Machine-learning estimates, not calculations

Within ML-estimated r2SCAN+rVV10, AgMg(110) on VB(101) (CrB structure) (remark: this method has passed no lab check, and failed one on pairs that react) is found to have an ideal work of separation of 2.5 J m-2.

P4/mbm Mo3B2(201) on P63/m Nb3Se4(10-10) was studied in ML-estimated r2SCAN+rVV10, where its ideal work of separation equals 2.1 J m-2.